Surrogate-model predictions

compound	system	method	binding energy of the 0 complex [eV]
diamond	complex of a single C vacancy and B on the C sublattice at nearest-neighbour separation	ML-HSE06	3.13